Neither calculated nor measured, every value below is a machine-learned model's estimate of what the named method would find. Some random noise has been added.

Property: defect-pair binding energy; system: a defect pair in SiGe with an extra Cr atom between lattice sites next to the Nb interstitial (remark: all defects neutral); estimated HSE06 value: 0.88 eV.
Within estimated HSE06, the binding energy (energy released when two neutral defects form a neutral pair) for one Mn atom in an interstitial position and an interstitial Mn atom in adjacent positions in the germanium lattice comes to 2.17 eV.
Property: association energy (energy released on pairing, with all species neutral); system: Re substituting for Ge in the first coordination shell of the Hf_i defect in SiGe, ordered as zinc blende (the real alloy is random); estimated HSE06 value: 2.3 eV.
For reference, the estimated r2SCAN dopant segregation energy for an interface between YSe and SiGe(001) containing an interstitial Au atom (remark: an idealized interface) is about -2.6 eV.
